Estimated by a model fitted to DFT

Formula & Theory & Remark & Work of separation [J/m²] \\
\hline
TiSi2 (001) (Fddd) grown on cubic SmRh (111) & surrogate r2SCAN+rVV10 & - & 3.68 \\
In (101)–Ti2N (110) interface & surrogate r2SCAN+rVV10 & this method has passed no lab check, and failed one on pairs that react & 2.73 \\
P4/mmm MnIr(110) on Fd-3m MgSc2S4(100) & surrogate r2SCAN+rVV10 & this method failed a lab check: work of separation & 1.85 \\
Pm-3m ScAl3(110) on Fm-3m NaF(100) & surrogate r2SCAN+rVV10 & this method failed a lab check: work of separation & 0.58 \\
cubic TaC (100) grown on TaN (10-10) (P-6m2) & surrogate r2SCAN+rVV10 & - & 1.47 \\
orthorhombic YAlO3 (001) grown on orthorhombic ZrO2 (110) & surrogate r2SCAN+rVV10 & - & 2.41 \\
cubic GaAs (111)B grown on hexagonal CdS (0001)B & surrogate r2SCAN+rVV10 & - & 0.94 \\
cubic HgPo (100) grown on cubic ScSe (100) & surrogate r2SCAN+rVV10 & - & 1.15 \\
tetragonal TiAlN2 (001) [rock salt (100)] grown on tetragonal CoGa3 (001) & surrogate r2SCAN+rVV10 & - & 2.49 \\
Ir (001)–TaN-terminated tungsten carbide-type TaN (10−11) interface & surrogate r2SCAN+rVV10 & this method has passed no lab check, and failed one on pairs that react & 4.65 \\
cubic Li (110) grown on tetragonal Ta5Ge3 (101) & surrogate r2SCAN+rVV10 & - & 2.07 \\
cubic ThN (100) grown on cubic Cu3TaS4 (100) & surrogate r2SCAN+rVV10 & this method failed a lab check: work of separation & 1.62 \\
tetragonal MnIr (101) grown on hexagonal Ti2AlC (0001) & surrogate r2SCAN+rVV10 & - & 4.87 \\
cubic Cu (100) grown on rhombohedral NiCl2 (0001) & surrogate r2SCAN+rVV10 & this method failed a lab check: work of separation & 0.37 \\
cubic PrMg (110) grown on cubic Rb2PtCl6 (110) & surrogate r2SCAN+rVV10 & this method failed a lab check: work of separation & 1.92 \\
Pnma HfSi(210) on Cmcm ScSi(111) & surrogate r2SCAN+rVV10 & - & 2.61 \\
Im-3m Ta(100) on Cmcm CrB(010) & surrogate r2SCAN+rVV10 & - & 5.28 \\
orthorhombic FeSe2 (010) grown on tetragonal PtS (110) & surrogate r2SCAN+rVV10 & - & 1.3 \\
monoclinic NbTe2 (10-1) grown on orthorhombic As2SO6 (001) & surrogate r2SCAN+rVV10 & this method failed a lab check: work of separation & 0.2 \\
Fe(110) on TaN(10−10) (tungsten carbide structure) & surrogate r2SCAN+rVV10 & this method has passed no lab check, and failed one on pairs that react & 3.08 \\
cubic SrN2O6 (100) grown on tetragonal TmOI (001) & surrogate r2SCAN+rVV10 & - & 0.16 \\
cubic LiBr (100) grown on orthorhombic Rh2O3 (100) & surrogate r2SCAN+rVV10 & - & 1.59 \\
I41/a HfGeO4(001) on Cmmm CdUO4(010) & surrogate r2SCAN+rVV10 & - & 1.03 \\
orthorhombic Rb2S3 (100) grown on orthorhombic Sc2Se3 (001) & surrogate r2SCAN+rVV10 & - & 0.77 \\
C2/m HgCdO2(010) on Fm-3m Xe(100) & surrogate r2SCAN+rVV10 & - & 0.2 \\
Pnma ZrGe(001) on Aea2 Si2CN4(100) & surrogate r2SCAN+rVV10 & this method failed a lab check: work of separation & 1.42 \\
cubic ZnTe (100) grown on cubic MgO (100) & surrogate r2SCAN+rVV10 & - & 0.56 \\
TiO2 (110) (P4_2/mnm) grown on monoclinic NdCuS2 (001) & surrogate r2SCAN+rVV10 & - & 0.8 \\
monoclinic Pd7Se2 (100) grown on cubic YMg (110) & surrogate r2SCAN+rVV10 & - & 3.55 \\
cubic Ta (110) grown on cubic TiPtGe (110) & surrogate r2SCAN+rVV10 & this method failed a lab check: work of separation & 4.24 \\
P63/mcm Ti5Si3(10-10) on Im-3m K(100) & surrogate r2SCAN+rVV10 & - & 1.01 \\
Ta(110) on LaB6(111) (calcium hexaboride structure) & surrogate r2SCAN+rVV10 & this method has passed no lab check, and failed one on pairs that react & 3.81 \\